Estimated by a model fitted to DFT

## 4H-SiC, complex formed by a Fe interstitial defect and a Co interstitial defect
estimated HSE06 results
complex binding energy for neutral defects (positive means attraction): 0.69 eV

## monoclinic HfO2 (P21/c), Fe on Hf's site next to a vacancy of O
ML-HSE06 results
complex binding energy for (Fe_Hf-V_O)³⁻ formed from Fe_Hf²⁻ + V_O¹⁻ (positive means attraction): 0.33 eV

## θ-Al₂O₃, O-vacancy-assisted migration of O-site As, q=+3
ML-HSE06 results
migration barrier: 2.65 eV